Neither calculated nor measured, every value below is a machine-learned model's estimate of what the named method would find. Some random noise has been added.

System: Zr occupying one Ga site paired with Pd occupying one Ga site at nearest-neighbour distance in wurtzite GaN (remark: all defects neutral); functional: ML-estimated HSE06; pair binding energy: about 1.15 eV.
When TiB2 (AlB2 type) on Si(111) with Sn occupying one Si site at the interface (remark: an idealized interface) is treated with ML-estimated r2SCAN, the bulk-to-interface segregation energy is -0.4 eV.
For Pb(001) deposited over C at 5.6 atoms per nm² on caesium chloride-type RuSi(110) (remark: this method has passed no lab check, and failed one on pairs that react), the work of separation (relaxed separated slabs minus the joined interface, per unit area, with the impurity on its preferred side) expected from ML-estimated r2SCAN+rVV10 is 1.47 J/m2.
ML-estimated r2SCAN+rVV10 | Ni(111) on TaN(001) (rock salt structure) with Mg at an areal density of 3.1 nm^-2 trapped beneath the film (remark: this method has passed no lab check, and failed one on pairs that react) | relaxed separation work (lower of the values for leaving the impurity on the film or on the substrate) | about 2.4 J/m²
The interface segregation energy that ML-estimated r2SCAN assigns to one Mg atom in place of a host Ge atom where CoSi meets Ge(001) (remark: an idealized interface) is about -2.0 eV.
The table lists the ML-estimated r2SCAN relaxed adhesion energy (work per area to split the interface, minimized over which surface keeps the impurity) for the Ru(0001)/B-ended VB2(0001) (aluminium diboride structure) junction incorporating O at a dose of 1.3e15 cm^-2 (remark: not checked against measurements) as 0.1 J/m2.
Note that the ML-estimated r2SCAN+rVV10 relaxed separation work for CrB-type VB(111) covered first with Si at an areal density of 9.2 nm^-2 and then with In(101) (remark: this method has passed no lab check, and failed one on pairs that react) is 1.1 J/m².
Within the ML-estimated HSE06 approximation, the binding energy for H substituting for S and the Ru adatom on neighbouring sites in monolayer WS2 (remark: all defects neutral) takes the value 2.72 eV.
Within ML-estimated HSE06, the defect-pair binding energy for an extra Zr atom between lattice sites and the Br-on-Ge substitution in adjacent positions in the Ge lattice (remark: all defects neutral) comes to 2.60 eV.
In ML-estimated HSE06, the neutral complex binding energy associated with one Co atom in place of a host Si atom and an extra N atom between lattice sites side by side in SiGe is 1.3 eV.
Within ML-estimated HSE06, the pairing energy (isolated neutral defects minus neutral pair, positive if bound) for a complex of Se substituting for O and a single Zn atom replacing Mg at nearest-neighbour separation in rock-salt MgO comes to about 1.47 eV.
